# Values estimated by a neural network for possibly hypothetical materials (not first-principles results)

Compound & Space group & Functional & Density of states at the Fermi energy [per eV per atom] \\
\hline
LiPdPb4 & I4/mcm & ML-r²SCAN+rVV10 & 0.39 \\